## KBr (100) [Fm-3m] grown on FeP2 (101) [Pnnm]
ML-r²SCAN+rVV10 with HSE06 band edges results
valence offset (film less substrate): -2.09 eV

## La6RhAu2 intermetallic (space group P21/c, No. 14)
ML-r2SCAN results
estimated band gap: 0.00 eV

## TiSi2 (010) [Cmcm]/CuI (100) [F-43m] junction, lattice match 2
ML-r²SCAN+rVV10 results
remark: this method failed a lab check
work of separation: 1.30 J/m²

## GaSb2Te2As (space group Pbam, No. 55)
ML-r2SCAN results
hole mass: 0.39 m_e